Estimated by a model fitted to DFT

Within ML-HSE06, a Cd atom occupying a Hf site next to substitutional Sr on the Hf sublattice in monoclinic HfO2 is found to have a binding energy (positive if they attract) (Cd_Hf(-1) + Sr_Hf(0) → Cd_Hf–Sr_Hf(-1)) of 1.19 eV. S on the O sublattice paired with one Na atom in an interstitial position at nearest-neighbour distance in β-Ga2O3 was studied in ML-predicted HSE06, where its complex binding energy with E_F at the conduction band's bottom equals 0.03 eV. The 1NN complex of a single Al atom replacing Ge with the Zn-on-Ge substitution in diamond-cubic Ge (Fd-3m) was studied in estimated HSE06, where its complex binding energy with E_F at mid-gap equals -0.78 eV. Within ML-HSE06, interstitial Co next to interstitial O in diamond cubic Si is found to have a complex binding energy with E_F at mid-gap of 0.41 eV.